According to ML-r2SCAN meta-GGA, Sr<sub>4</sub>Al<sub>5</sub>Ir<sub>2</sub>Rh<sub>6</sub> (space group P6<sub>3</sub>/mmc) has a C<sub>11</sub> of 161 GPa.
According to ML-r2SCAN+U, RaMnAs2O7 (space group P21) has a C<sub>11</sub> of 93 GPa.
At the ML-r2SCAN meta-GGA level, ZnAu<sub>2</sub>F<sub>8</sub> (space group P2<sub>1</sub>/c) shows a C<sub>11</sub> of 54 GPa.
According to ML-r2SCAN meta-GGA, YAuCs<sub>11</sub> (space group C2/m) has a C<sub>11</sub> of 15 GPa.
At the ML-r2SCAN meta-GGA level, Ta<sub>3</sub>Al<sub>3</sub>CoPd<sub>2</sub> (space group C2/m) shows a C<sub>11</sub> of 298 GPa.
According to ML-r2SCAN meta-GGA, MgPd<sub>2</sub>Ni<sub>5</sub> (space group Immm) has a C<sub>11</sub> of 244 GPa.
According to ML-r2SCAN meta-GGA, Sc2HfAs (space group P21/m) has a C<sub>11</sub> of 164 GPa.
At the ML-r2SCAN meta-GGA level, Zr<sub>5</sub>Ir<sub>4</sub>Pt (space group P4/mmm) shows a C<sub>11</sub> of 269 GPa.
According to ML-r2SCAN+rVV10, Sr4CoSn4Te8Pd9 (space group P1) has a C<sub>11</sub> of 94 GPa.
According to ML-r2SCAN+rVV10, K4UNp3S8 (space group R-3m) has a C<sub>11</sub> of 95 GPa.
At the ML-r2SCAN meta-GGA level, BaLa<sub>2</sub>Zn<sub>2</sub>In (space group P6<sub>3</sub>mc) shows a C<sub>11</sub> of 70 GPa.
According to ML-r2SCAN meta-GGA, ScTi3Si8Ir8 (space group I4/mmm) has a C<sub>11</sub> of 362 GPa.